Estimated by a model fitted to DFT

HoHg (111) on a TiRu (111) substrate / surrogate r²SCAN+rVV10 / ideal work of separation 3.6 J m-2
IrF₃ (101̄4) on a ferroelectric orthorhombic HfO₂ (110) substrate / surrogate r²SCAN+rVV10 / ideal work of separation 3.2 J m-2
Nb₄N₅ (001) on a PdF₄ (100) substrate / surrogate r²SCAN+rVV10 (remark: this method failed a lab check: work of separation) / ideal work of separation 4.9 J m-2
PtIn₂ (110) on a TbHg (110) substrate / surrogate r²SCAN+rVV10 / ideal work of separation 2.1 J m-2
HfRu (110) on a Zr₂Si (101) substrate / surrogate r²SCAN+rVV10 / ideal work of separation 3.4 J m-2
YbHg (100) on a LaTe (100) substrate / surrogate r²SCAN+rVV10 / ideal work of separation 1.2 J m-2
RuAl(110) on TiO2(001) (anatase structure) / surrogate r²SCAN+rVV10 (remark: this method failed a lab check: a work of adhesion's change between two substrates) / ideal work of separation 1.6 J m-2
Be (101̄1) on a hexagonal MoTe₂ (0001) substrate / surrogate r²SCAN+rVV10 (remark: this method failed a lab check: work of separation) / ideal work of separation 0.4 J m-2